- bismuth iron oxide (Bi<sub>2</sub>FeO<sub>4</sub>) (I4cm, #108): ML-HSE06 estimated band gap 1.23 eV
- Pt3Co on amorphous ZrO2 with 7 O/nm² between them: ML-r2SCAN (remark: a learned potential made the glass; this method failed a lab check) effective work function 6.02 eV